# Properties predicted by machine learning for real and hypothetical materials (not calculations)

crystal; space group; method; result
MnCdPo2; P-3m1; ML-r2SCAN; absolute spin polarisation at the Fermi level 0.0 %
RbSbSe2; Pbca; ML-r²SCAN+rVV10 shifted to the HSE06 gap; Δn(589 nm) 0.69
C12H24AgO2; P-1; ML-r²SCAN+rVV10; universal elastic anisotropy index 2.33
CaYAgS3; C2/m; ML-r²SCAN+rVV10 shifted to the HSE06 gap; n at 589 nm 2.68
LaIrZnSi2; C2/m; ML-r2SCAN; root-mean-square Fermi velocity 4.54 ×10⁵ m/s
Tl2LiCsCl8; I-4; ML-r²SCAN+rVV10; estimated spin-orbit-corrected direct band-gap energy 2.68 eV
In0.5Al0.5As/In0.25Al0.75As0.25P0.75 on GaAs(001); -; ML-HSE06 + spin-orbit coupling; estimated band gap Eg of In0.25Al0.75As0.25P0.75 2.03 eV
Pt6Ti5Y; Cmmm; ML-r2SCAN; reflectance at 450 nm 45.9 %
ScW2Mo; P4/nmm; ML-r2SCAN; imaginary part of the dielectric constant due to interband transitions at 5 eV 15.9
BeZr2MgHf; P1; ML-r2SCAN; percentage of solar radiation absorbed by an opaque slab 40.3 %
GaRh2Sc2; Immm; ML-r2SCAN; bare Drude plasma energy 4.15 eV
Cs3U2O6(PO4); C2/c; ML-r2SCAN; electron mass parallel to the c-axis 25.1 m_e